Surrogate-model predictions

ML-HSE06 run on beta-Ga2O3 (space group C2/m), Mo on Ga's site next to Mo on Ga's site (remark: shallow levels aren't counted) finished: (+3/+2) thermodynamic transition level above the valence band edge = 1.71 eV
estimated HSE06 run on wurtzite GaN (space group P63mc), interstitial Ga next to interstitial O (remark: shallow levels aren't counted) finished: (+3/+1) thermodynamic transition level above the valence band edge = 1.21 eV
ML-HSE06 run on α-Ge, N interstitial defect neighboring a substitutional Ga impurity (remark: shallow levels aren't counted) finished: (0/−1) thermodynamic transition level above the valence band edge = 0.7 eV
estimated HSE06 run on monoclinic HfO2 (space group P21/c), C on Hf's site next to Si on Hf's site (remark: shallow levels aren't counted) finished: (−3/−4) thermodynamic transition level above the valence band edge = 5.04 eV
surrogate HSE06 run on 4H-SiC (space group P63mc), Al on C's site next to Cl on Si's site (remark: shallow levels aren't counted) finished: (+2/+1) thermodynamic transition level above the valence band edge = 1.36 eV
ML-estimated HSE06 run on sphalerite (ZnS), O interstitial defect neighboring a H interstitial defect (remark: shallow levels aren't counted) finished: (+1/−1) thermodynamic transition level above the valence band edge = 1.35 eV
ML-HSE06 run on cubic BAs (space group F-43m), B on As's site next to Sr on B's site (remark: shallow levels aren't counted) finished: (+1/0) thermodynamic transition level above the valence band edge = 0.35 eV
estimated HSE06 run on zinc-blende InP (space group F4̄3m), H interstitial defect neighboring Sc substituting for In (remark: shallow levels aren't counted) finished: (+1/−1) thermodynamic transition level above the valence band edge = 1.31 eV
estimated HSE06 run on Si-I, Fe interstitial defect neighboring a substitutional Sn impurity (remark: shallow levels aren't counted) finished: (+1/0) thermodynamic transition level above the valence band edge = 0.79 eV
surrogate HSE06 run on m-ZrO₂, N substituting for O neighboring As substituting for O (remark: shallow levels aren't counted) finished: (+1/0) thermodynamic transition level above the valence band edge = 2.77 eV
surrogate HSE06 run on quartz (SiO₂) (space group P3₂21), Li interstitial defect neighboring Te substituting for O (remark: shallow levels aren't counted) finished: (+1/−1) thermodynamic transition level above the valence band edge = 6.05 eV
surrogate HSE06 run on beta-Si₃N₄, N-site vacancy neighboring As substituting for Si (remark: shallow levels aren't counted) finished: (−2/−3) thermodynamic transition level above the valence band edge = 4.98 eV